Surrogate-model predictions

{"formula": "P-62m TaN(10-10) on Pm-3m NbIr3(100)", "xc": "estimated r²SCAN+rVV10", "work of separation [J/m²]": 4.62}
{"formula": "Na2PtO2(010) [Immm]/HgI2(001) [P42/nmc] interface", "xc": "estimated r²SCAN+rVV10", "work of separation [J/m²]": 0.51}
{"formula": "I4/mmm Mn2Au(110) on Fm-3m PbF2(111)", "xc": "estimated r²SCAN+rVV10", "remark": "this method failed a lab check: work of separation", "work of separation [J/m²]": 0.87}
{"formula": "Ru(10-11) [P63/mmc]/Ca3PN(110) [Pm-3m] interface", "xc": "estimated r²SCAN+rVV10", "remark": "this method failed a lab check: work of separation", "work of separation [J/m²]": 1.41}
{"formula": "SrF2(110) [Fm-3m]/SrCuAs(10-12) [P63/mmc] interface", "xc": "estimated r²SCAN+rVV10", "work of separation [J/m²]": 0.83}
{"formula": "Pt2Si(101) [I4/mmm]/RuAl2(001) [Fddd] interface", "xc": "estimated r²SCAN+rVV10", "remark": "this method failed a lab check: work of separation", "work of separation [J/m²]": 3.14}
{"formula": "P63/m LaBr3(10-10) on R-3m RbTmS2(0001)", "xc": "estimated r²SCAN+rVV10", "work of separation [J/m²]": 0.24}
{"formula": "P-3m1 Ni2In3(0001) on P-1 Bi4O7(010)", "xc": "estimated r²SCAN+rVV10", "remark": "this method failed a lab check: work of separation", "work of separation [J/m²]": 0.9}
{"formula": "NiB(010) [Cmcm]/Co2MnGe(100) [Fm-3m] interface", "xc": "estimated r²SCAN+rVV10", "work of separation [J/m²]": 4.68}
{"formula": "Cmcm Zr3AlN(010) on P63/mmc La(0001)", "xc": "estimated r²SCAN+rVV10", "work of separation [J/m²]": 2.42}
{"formula": "TaO2(100) [P42/mnm]/PtGe(011) [Pnma] interface", "xc": "estimated r²SCAN+rVV10", "work of separation [J/m²]": 0.75}
{"formula": "Pt2Si(101) [I4/mmm]/Er(10-11) [P63/mmc] interface", "xc": "estimated r²SCAN+rVV10", "work of separation [J/m²]": 3.97}
{"formula": "Y2C(10-14) [R-3m]/SrRuO3(010) [Pnma] interface", "xc": "estimated r²SCAN+rVV10", "work of separation [J/m²]": 4.04}
{"formula": "Pd(111) on AlPO4(10−12) (berlinite structure)", "xc": "estimated r²SCAN+rVV10", "remark": "this method failed a lab check: a work of adhesion's change between two substrates", "work of separation [J/m²]": 0.65}
{"formula": "La(0001) [P63/mmc]/InGaN2(110) [Pmc21] [wurtzite (10-10)] interface", "xc": "estimated r²SCAN+rVV10", "remark": "this method failed a lab check: work of separation", "work of separation [J/m²]": 2.76}
{"formula": "TaB2(0001) [P6/mmm]/CoSn(20-21) [P6/mmm] interface", "xc": "estimated r²SCAN+rVV10", "work of separation [J/m²]": 4.04}